Estimates for ideal, clean interfaces

Q: What does ML-predicted r²SCAN+rVV10 give for a film of LuMg(111) [Pm$\bar{3}$m] on LiGa(111) [Fd$\bar{3}$m]?
A: The work per unit area to separate the interface into two free surfaces is 1.68 J/m².

Q: What does ML-predicted r²SCAN+rVV10 give for P6/mmm MgB2(0001) on Fm-3m YB12(100)?
A: The work per unit area to separate the interface into two free surfaces is 4.13 J/m².